Compound	Space group	Method	C_abs/V of a small sphere in water (700–1350 nm) [μm²/μm³]
Ti2Co4GaGe	R-3m	ML-DFT (r2SCAN)	2.81
Ni12 P7 Sc2	I4/mcm	ML-DFT (r2SCAN)	6.48
La3Zn22CuNi8Rh3	Ima2	ML-DFT (r2SCAN)	4.25
Rh1 Si1 Y2	P42/mcm	ML-DFT (r2SCAN)	5.29
La1 Mg1 Sr1 Ti2	Fmmm	ML-DFT (r2SCAN)	5.06
As1 P1 Sb4 Sc12	I4/mcm	ML-DFT (r2SCAN)	8.33
Mg2TaCuNiPd2	Amm2	ML-DFT (r2SCAN)	5.11
Am2 Ga4 Y1 Zr1	Amm2	ML-DFT (r2SCAN)	5.93